| compound | functional | remark | valence offset (film less substrate) [eV] |
|---|---|---|---|
| P-3m1 La2O2Se(01-11) on R-3c Ga2O3(0001) | ML-r2SCAN+rVV10 with HSE06 band edges | - | 2.1 |
| GdGaO3 (100)/PbSe (100) heterojunction | ML-r2SCAN+rVV10 with HSE06 band edges | 4f levels left out | -3.4 |
| ZnTe (110)/YScO3 (110) heterojunction | ML-r2SCAN+rVV10 with HSE06 band edges | - | 2.3 |
| LiCl (100)/CsO (010) heterojunction | ML-r2SCAN+rVV10 with HSE06 band edges | - | -3.8 |
| TiPtGe (110)/Ag3AsSe3 (11-20) heterojunction | ML-r2SCAN+rVV10 with HSE06 band edges | - | 0.0 |
| MgMoO4 (110)/NaH (100) heterojunction | ML-r2SCAN+rVV10 with HSE06 band edges | - | -2.2 |
| K2PtCl4 (201)/cubic CdS (110) heterojunction | ML-r2SCAN+rVV10 with HSE06 band edges | - | -0.4 |
| LiCl (100)/ferroelectric orthorhombic HfO2 (110) heterojunction, lattice match 2 | ML-r2SCAN+rVV10 with HSE06 band edges | - | -0.3 |
| SrGeTeO6 (11-22)/Si2N2O (100) heterojunction | ML-r2SCAN+rVV10 with HSE06 band edges | - | -1.3 |
| P4/nmm SnO(001) on Pnma LaInO3(100) | ML-r2SCAN+rVV10 with HSE06 band edges | - | 2.7 |
| Pca21 ZrO2(100) on Pnma Sr3GeO(010) | ML-r2SCAN+rVV10 with HSE06 band edges | - | -4.8 |
| SnF3 (100)/NaMgF3 (010) heterojunction | ML-r2SCAN+rVV10 with HSE06 band edges | - | 2.7 |
| YAlO3 (100)/cubic GaN (110) heterojunction | ML-r2SCAN+rVV10 with HSE06 band edges | - | -2.1 |
| In4Sn3O12 (001)/hexagonal Si3N4 (0001) heterojunction | ML-r2SCAN+rVV10 with HSE06 band edges | - | -2.0 |
| I4/mmm Ca2ZnN2(001) on P63/m LaBr3(10-11) | ML-r2SCAN+rVV10 with HSE06 band edges | - | 3.5 |
| cubic LaAlO3 (110)/InP (100) heterojunction | ML-r2SCAN+rVV10 with HSE06 band edges | - | -2.7 |
| InGaSb2 (100) [zincblende (110)]/YOF (0001) heterojunction | ML-r2SCAN+rVV10 with HSE06 band edges | - | 3.5 |
| NdSe2 (100)/Ta2O5 (110) heterojunction | ML-r2SCAN+rVV10 with HSE06 band edges | 4f levels left out | 2.5 |
| Pbcn CaNb2O6(100) on F-43m CuBr(110) | ML-r2SCAN+rVV10 with HSE06 band edges | - | -2.0 |
| AlGaAs2 (112) [zincblende (110)]/Cu2ZnGeSe4 (101) heterojunction | ML-r2SCAN+rVV10 with HSE06 band edges | - | -0.1 |
| P-4m2 AlGaAs2(100) [zincblende (110)] on R-3m CaCN2(11-20), fit 2 | ML-r2SCAN+rVV10 with HSE06 band edges | - | 2.1 |
| ferroelectric orthorhombic ZrO2 (210)/CaF2 (110) heterojunction | ML-r2SCAN+rVV10 with HSE06 band edges | - | 2.7 |
| CaTiO3 (001)/Ba2ZnO3 (001) heterojunction, lattice match 2 | ML-r2SCAN+rVV10 with HSE06 band edges | - | -0.6 |
| ScAlCO (01-12)/trigonal SiO2 (10-11) heterojunction, lattice match 2 | ML-r2SCAN+rVV10 with HSE06 band edges | - | 4.8 |